Machine-learning estimates, not calculations

We ran ML-predicted r2SCAN+rVV10 on TiSi2(001) (Cmcm)/orthorhombic SrSn(010) and found that its work of interfacial separation is 0.99 J/m².
When orthorhombic W2C(010)/rhombohedral RbLuS2(10-14) is calculated with ML-predicted r2SCAN+rVV10 (remark: this method failed a lab check: work of separation), the work of interfacial separation is 1.39 J/m².
When orthorhombic NiB(111)/hexagonal PtSn(10-11) is calculated with ML-predicted r2SCAN+rVV10, the work of interfacial separation is 2.38 J/m².
When Pm-3m VIr3(100) on Pm-3n V3Sn(100) is calculated with ML-predicted r2SCAN+rVV10, the work of interfacial separation is 5.39 J/m².
We ran ML-predicted r2SCAN+rVV10 on cubic Bi2Ru2O7(111)/hexagonal C(0001) and found that its work of interfacial separation is 0.49 J/m².
When cubic Na(100)/cubic ScAl3(110) is calculated with ML-predicted r2SCAN+rVV10, the work of interfacial separation is 0.89 J/m².
We ran ML-predicted r2SCAN+rVV10 on P63/mmc Mg(0001) on P-3m1 MgBr2(0001) (remark: this method failed a lab check: work of separation) and found that its work of interfacial separation is 0.15 J/m².
When cubic PbF2(111)/cubic ZnSe(111)B is calculated with ML-predicted r2SCAN+rVV10, the work of interfacial separation is 0.54 J/m².